Rough figures, taken from calculations and perturbed at random.

Approximate HSE06 + spin-orbit coupling puts the valence band offset (Si<sub>0.25</sub>Ge<sub>0.75</sub> relative to Si<sub>0.75</sub>Ge<sub>0.25</sub>) for a Ge<sub>0.75</sub>Si<sub>0.25</sub>/Ge<sub>0.25</sub>Si<sub>0.75</sub> heterostructure, (110) orientation, at the in-plane lattice constant of Si<sub>0.25</sub>Ge<sub>0.75</sub> at about 0.37 eV.
The valence band offset (In<sub>0.25</sub>Al<sub>0.375</sub>Ga<sub>0.375</sub>Sb relative to In<sub>0.6875</sub>Ga<sub>0.3125</sub>As<sub>0.4375</sub>Sb<sub>0.5625</sub>) for In0.25Al0.375Ga0.375Sb/In0.6875Ga0.3125As0.4375Sb0.5625 on GaSb(001), according to approximate HSE06 + spin-orbit coupling, is about 0.17 eV.
The approximate HSE06 + spin-orbit coupling value of the valence band offset (Zn<sub>0.3125</sub>Mg<sub>0.6875</sub>Se relative to Zn<sub>0.4375</sub>Cd<sub>0.5625</sub>Se) for Zn0.3125Mg0.6875Se/Zn0.4375Cd0.5625Se on InP(001) is about -0.58 eV.
[approximate dielectric-dependent hybrid + spin-orbit coupling] The valence band offset (BaZrO<sub>3</sub> relative to PbHfO<sub>3</sub>) for a BaZrO<sub>3</sub>/PbHfO<sub>3</sub> heterostructure, (001) orientation, at the in-plane lattice constant of PbHfO<sub>3</sub> is -1.12 eV.
For InAs0.125Sb0.875/In0.5625Ga0.4375Sb on In0.5625Ga0.4375Sb(110) (remark: a layer has next to no gap), we find the approximate HSE06 + spin-orbit coupling valence band offset (InAs<sub>0.125</sub>Sb<sub>0.875</sub> relative to In<sub>0.5625</sub>Ga<sub>0.4375</sub>Sb) to be 0.1 eV.
For Si0.09375Ge0.90625/In0.4375Ga0.5625As0.0625P0.9375 on Ge(110), the approximate HSE06 + spin-orbit coupling valence band offset (Si<sub>0.09375</sub>Ge<sub>0.90625</sub> relative to In<sub>0.4375</sub>Ga<sub>0.5625</sub>As<sub>0.0625</sub>P<sub>0.9375</sub>) is about 0.84 eV.
The entry for Al0.3125Ga0.6875N/GaN on In0.3125Al0.6875N(0001) (remark: this method failed a lab check: barrier for holes) records the approximate HSE06 + spin-orbit coupling valence band offset (Al<sub>0.3125</sub>Ga<sub>0.6875</sub>N relative to GaN) as -0.2 eV.
Q: What is the approximate dielectric-dependent hybrid + spin-orbit coupling valence band offset (Sr<sub>0.5</sub>Pb<sub>0.5</sub>ZrO<sub>3</sub> relative to PbSnO<sub>3</sub>) for a Pb<sub>0.5</sub>Sr<sub>0.5</sub>ZrO<sub>3</sub>/PbSnO<sub>3</sub> heterostructure, (001) orientation, at the in-plane lattice constant of PbSnO<sub>3</sub>? A: 0.4 eV.
Result for an In<sub>0.5625</sub>Ga<sub>0.4375</sub>As<sub>0.0625</sub>P<sub>0.9375</sub>/GaAs heterostructure, (001) orientation, at the in-plane lattice constant of GaAs, approximate HSE06 + spin-orbit coupling level, valence band offset (In<sub>0.5625</sub>Ga<sub>0.4375</sub>As<sub>0.0625</sub>P<sub>0.9375</sub> relative to GaAs): about -0.6 eV.
